Estimates, from a fitted model

Parameter used for Yb3Tm3Hf4N4O11 — ML-estimated band gap: 3.78 eV
Parameter used for AlAg(SnSe<sub>3</sub>)<sub>2</sub> — ML-estimated band gap: 1.95 eV
Parameter used for Ga0.4Xe0.6 — ML-estimated band gap: 2.02 eV
Parameter used for Mo<sub>0.3</sub>W<sub>0.7</sub>S<sub>2</sub> — ML-estimated band gap: 2.25 eV